Estimates for ideal, clean interfaces

At the ML-estimated r²SCAN+rVV10 level, NiSi2(110) on top of Ru(10-10) shows an ideal work of separation (W_sep) of 4.2 J/m^2.